Surrogate-model predictions

| Compound | Space group | System | Theory | Result |
|---|---|---|---|---|
| GaP | F-43m | diffusing Mo interstitials in the +4 charge state, zinc-blende | estimated HSE06 | migration enthalpy 1.92 eV |
| AlAs | - | Mo(i), q = +4, zinc-blende | ML-estimated HSE06 | rate-limiting migration barrier 1.91 eV |
| C | - | Ti in interstitial configuration [+1], diamond-cubic | ML-estimated r2SCAN | activation energy for migration 2.04 eV |
| ZnSe | - | diffusing Ru interstitials in the 0 charge state, zinc-blende | ML-predicted r2SCAN | hopping barrier for long-range diffusion 0.83 eV |
| wurtzite AlN | - | Fe on interstitial sites in the +3 charge state | surrogate r2SCAN | diffusion barrier 2.09 eV |
| SnO2 | P42/mnm | mobile interstitial In in the +1 charge state, rutile | ML-predicted r2SCAN | diffusion barrier 0.6 eV |
| CdTe | F-43m | Sc_Cd + V_Cd complex carrying total charge -1, zinc-blende | surrogate HSE06 | activation energy for migration 1.26 eV |
| ZrO2 | P42/nmc | C migration by the interstitial mechanism, tetragonal, charge 0 | ML-r2SCAN | long-range migration barrier 1.64 eV |